Estimates, from a fitted model

# ML-estimated thermal conductivity κ [W m⁻¹ K⁻¹]; ML-estimated volume per atom [Å^3]; ML-estimated polycrystalline bulk modulus [GPa]
AgKS 1.07 24.4 32.6
AlBi3Cs6 (P2_1/m, monoclinic) 0.436 45.4 14.7
Pr0.95Dy0.05Fe2P2 5.9 15.69 101
RhBr3 1.96 25.5 23.5
ScAgTe2 1.00 26.8 46.8
Na2CsBr3 0.90 32.7 16.9
Yb0.04Zr0.96IrSb (F-43m, cubic) 7.4 20.6 156
Sb2Mn3 2.77 19.58 43.3